Machine-learning estimates, not calculations

compound  space group  system  method  remark  result
4H-carborundum  P6_3mc  complex of a C interstitial and a substitutional Mn impurity at the C site  ML-predicted DFT-HSE06  shallow levels aren't counted  (3+/2+) CTL below the CBM 2.83 eV
theta-aluminum(III) oxide  -  complex of a substitutional Mg impurity at the Al site and a substitutional Ba impurity at the Al site  ML-predicted DFT-HSE06  shallow levels aren't counted  (2+/+) CTL below the CBM 6.38 eV